# ML estimates for possibly hypothetical materials (not calculations)

La3Mg2Nb3O14 (P1); ML-r2SCAN; static relative permittivity: 39.8
NaBeAs (P4/nmm); ML-r²SCAN and r²SCAN+rVV10; static relative permittivity: 12.0
Zr₃SiGe₃PdO₁₆ (I4₁md); ML-r2SCAN; ε_elec from r2SCAN: 5.48
rhombohedral B₁₃N₂, neutral vacant N site (VN), N-rich; ML-r2SCAN; formation energy: 4.30 eV